Crystal  Space group  Theory  Largest principal value of ωp [eV]
AuPd6Zn  P4/mmm  ML-r2SCAN  5.76
Ag3Ba3Cu  C2/m  ML-r2SCAN  2.85
Mg7Ga3  C2/m  ML-r2SCAN  6.47
AuPTi  Pnma  ML-r2SCAN  2.40
HgAgAs2  Pnma  ML-r2SCAN  4.60
AlCu2GaPd2Ti2  P-4m2  ML-r2SCAN  3.29
C8Ge2Hf8NbTa2  P4/mbm  ML-r2SCAN  3.89
Al4FeTi  Cmcm  ML-r2SCAN  3.17